# Approximate values from a learned model (not simulated directly)

Crystal & Space group & Functional & Result \\
\hline
GaGeSb & No. 166 & ML-r2SCAN, quasi-harmonic to first order & mean linear thermal expansion at 300 K by r2SCAN 6.8 10⁻⁶/K \\
Bi2Ir2O7 & Fd-3m & ML-r2SCAN meta-GGA & mean linear thermal expansion at 300 K 7.9 ppm/K \\
Hg$_{3}$CdTe$_{4}$ & No. 215 & ML-r2SCAN+rVV10 & mean linear thermal expansion at 300 K 4.7 ppm/K \\
Ti$_{5}$Ge$_{3}$ & No. 193 & ML-r2SCAN meta-GGA & mean linear thermal expansion at 300 K 8.6 ppm/K \\